| crystal | theory | remark | valence offset (film less substrate) [eV] |
|---|---|---|---|
| R32 Ga7Te10(01-12) on R-3m CsYS2(10-11) | ML-r2SCAN+rVV10 with HSE06 band edges | - | 1.22 |
| perovskite CaSnO$_{3}$(010) grown on In$_{4}$Sn$_{3}$O$_{12}$(001) | ML-r2SCAN+rVV10 with HSE06 band edges | - | 0.13 |
| PbI$_{2}$(0001) grown on CaWO$_{4}$(112) | ML-r2SCAN+rVV10 with HSE06 band edges | - | 1.91 |
| hexagonal ZnS(0001)B [4H polytype] grown on Zn$_{3}$Mo$_{2}$O$_{9}$(001) | ML-r2SCAN+rVV10 with HSE06 band edges | - | 1.02 |
| Fmmm Cs2P3(001) on I-42d CuInSe2(110), fit 2 | ML-r2SCAN+rVV10 with HSE06 band edges | - | 0.96 |
| B(11$\bar{2}$0) grown on KH(110) | ML-r2SCAN+rVV10 with HSE06 band edges | - | 2.96 |
| P-3m1 CaMg2N2(0001) on P-3m1 CaI2(0001), fit 2 | ML-r2SCAN+rVV10 with HSE06 band edges | - | 3.27 |
| BaSe(100) grown on MgTiO$_{3}$(0001) | ML-r2SCAN+rVV10 with HSE06 band edges | - | 2.65 |
| tetragonal ZrO$_{2}$(100) grown on NdOCl(001) | ML-r2SCAN+rVV10 with HSE06 band edges | 4f levels left out | 1.18 |
| PtAs$_{2}$(100) grown on ZrGeO$_{4}$(112) | ML-r2SCAN+rVV10 with HSE06 band edges | - | 2.95 |
| AgCl(110) grown on ZnSe$_{2}$(110) | ML-r2SCAN+rVV10 with HSE06 band edges | - | -0.95 |
| Fm-3m CdO(100) on Fdd2 Au2O3(110) | ML-r2SCAN+rVV10 with HSE06 band edges | - | -0.16 |
| InGaZnO$_{4}$(11$\bar{2}$0) grown on Cu$_{2}$O(110) | ML-r2SCAN+rVV10 with HSE06 band edges | - | -1.87 |
| PdSe(110) grown on Ca$_{2}$Al$_{2}$O$_{5}$(010) | ML-r2SCAN+rVV10 with HSE06 band edges | - | 1.41 |
| InN(11$\bar{2}$0) grown on BaS$_{3}$(001) | ML-r2SCAN+rVV10 with HSE06 band edges | - | -0.03 |
| Pm-3m BaZrO3(110) on P4/nmm Bi2OS2(001) | ML-r2SCAN+rVV10 with HSE06 band edges | - | -2.05 |